Crystal  Space group  System  Method  Migration energy barrier [eV]
SnTa2O6  R3m  migration of the O interstitial, ion charge: 1, path: the easiest  ML-r2SCAN on a learned potential's paths  1.01
Ta3Ge  Pm-3n  Ta vacancy migration, path: the easiest  ML-r2SCAN on a learned potential's paths  0.96
SrSe  Fm-3m  Sr vacancy migration, ion charge: 2, path: the easiest  ML-r2SCAN+rVV10 on a learned potential's paths  1.86
YPaB2Rh4C  P6/mmm  Rh vacancy migration, path: the easiest  ML-r2SCAN on a learned potential's paths  2.18
Pd4Au3Pb  I4/mmm  Au migration by the vacancy mechanism, path: the easiest  ML-r2SCAN on a learned potential's paths  0.92
LiAgCdSnSe2S2  C2  migration of the S interstitial, path: the easiest  ML-r2SCAN on a learned potential's paths  0.57
SrPt2Zn2  I4/mmm  Sr vacancy migration, path: the easiest  ML-r2SCAN on a learned potential's paths  1.98
RaBiPtO6  P312  Bi vacancy migration, ion charge: 2, path: the easiest  ML-HSE06 on a learned potential's paths  1.74
FeSr2  Pnma  Sr vacancy migration, path: the easiest  ML-r2SCAN on a learned potential's paths  0.35
luzonite-type Ga0.75In0.25N  -  migration of the In interstitial, ion charge: 3, path: the easiest  ML-HSE06 on a learned potential's paths  1.02
SrCaZn14O16  Cc  Zn vacancy migration, ion charge: 2, path: the easiest  ML-HSE06 on a learned potential's paths  1.02
Ba2MgPd4P4  Cmcm  Ba vacancy migration, path: the easiest  ML-r2SCAN on a learned potential's paths  1.73
Sr3W2S9  C2/c  Sr vacancy migration, ion charge: 2, path: the easiest  ML-HSE06 on a learned potential's paths  0.83
ScTaO4  P2/c  Sc vacancy migration, ion charge: 3, path: the easiest  ML-r2SCAN on a learned potential's paths  2.43
TiGa8C7  R-3m  Ga vacancy migration, path: the easiest  ML-r2SCAN on a learned potential's paths  1.11
K2LiZnSb4Br15Cl2  Cmc2_1  migration of the K interstitial, ion charge: 1, path: the easiest  ML-HSE06 on a learned potential's paths  0.38